| Formula | Symmetry | System | Functional | Remark | Result |
|---|---|---|---|---|---|
| RbLaCdS3 | Cmcm | - | ML-r2SCAN | - | high-frequency dielectric constant 4.39 |
| FeLa on top of a-ZrO2 | - | - | ML-r2SCAN | a learned potential made the glass; this method failed a lab check | effective workfunction Φ_eff 3.55 eV |
| Ni (001) bonded to tungsten carbide-structured MoC (10−10) | - | - | ML-r2SCAN+rVV10 | this method failed a lab check | work of separation 5.16 J m-2 |
| BaSnO3 (100) (Pm-3m)/BeF2 (10-11) (P3121) interface | - | - | ML-r2SCAN+rVV10 | this method failed a lab check | work of separation 1.18 J m-2 |
| ScAu on 3C-SiC(110) | - | - | ML-r2SCAN | - | specific interfacial energy 1.65 J m-2 |
| Ni3Sn(210) slab | Pm-3n | - | ML-r2SCAN+rVV10 | - | work function φ 4.62 eV |
| CaHf3Nb6C5O2 | P-4 | - | ML-r2SCAN | - | electrical resistivity at 300 K 42.1 μΩ-cm |
| La0.5Y0.5Al0.75Sc0.25O3/YLu0.5Sc0.5O3, coherently strained to (001)-oriented KTaO3 | - | - | an ML model of a dielectric-dependent hybrid + SOC | this method failed a lab check | barrier height for holes going from La0.5Y0.5Al0.75Sc0.25O3 to YSc0.5Lu0.5O3 -0.28 eV |
| a-Si23.7Ta11.1O45N20.2 | - | - | ML-r2SCAN | a learned potential made the glass | form. energy -2.23 eV per atom |
| a-(Ti0.53Hf0.47)O2 | - | - | ML-r2SCAN+rVV10 | a learned potential made the glass | modulus of elasticity in tension 136 GPa |
| NiSiTe | Pbca | - | ML-r2SCAN | - | elastic shear modulus 64 GPa |
| W (110) bonded to orthorhombic perovskite-structured YAlO3 (100) | - | - | ML-r2SCAN+rVV10 with HSE06 band edges | - | n-type Schottky barrier 2.98 eV |
| amorphous La66Al22Sb12 oxide | - | - | ML-r2SCAN | a learned potential made the glass | form. energy -3.26 eV per atom |
| Ba3Pb2O3(001) slab | P4/nmm | - | ML-r2SCAN+rVV10 | - | work function φ 1.95 eV |
| Ti11H23MnN2SGe2 | P-1 | - | ML-r2SCAN+rVV10 | - | formation energy -0.58 eV per atom |
| Pnma IrGe(001) on Fd-3m C(110), fit 2 | - | - | ML-r2SCAN+rVV10 | this method failed a lab check | work of separation 3.40 J m-2 |
| amorphous Co57B38Zr5 | - | - | ML-r2SCAN | a learned potential made the glass | energy of formation from the elements -0.11 eV per atom |
| MgGa2Se2S2 | R-3m | V_S center, in the growth that favours it most | ML-r2SCAN+rVV10 with HSE06 band edges | further charges may be stable | defect formation energy E^f for a mid-gap Fermi level 1.25 eV |
| a-Si28.1Ti6.8Al1.1O49.3N14.7 | - | - | an ML model of a learned potential | - | density 2.65 g cm⁻³ |
| GaAs0.5Sb0.5/Al0.9375Ga0.0625As0.875Sb0.125 on GaAs(001) | - | - | ML-HSE06 + SOC | this method failed a lab check | barrier height for electrons going from GaAs0.5Sb0.5 to Al0.9375Ga0.0625As0.875Sb0.125 -0.14 eV |
| amorphous Ta/Sc-doped Al2O3 (18 cation % Ta and 5 cation % Sc) | - | - | ML-r2SCAN+rVV10 | a learned potential made the glass | modulus of elasticity in tension 145 GPa |
| Th2CAs(0001) slab | R-3m | - | ML-r2SCAN+rVV10 | - | work function φ 4.55 eV |
| Ag8Zn2Al | C2/m | neutral V_Zn center, Zn-rich | ML-r2SCAN | - | E_f 0.74 eV |
| MoO2 (100) (P42/mnm)/LaP (100) (Fm-3m) interface | - | - | ML-r2SCAN+rVV10 | this method failed a lab check | work of separation 0.92 J m-2 |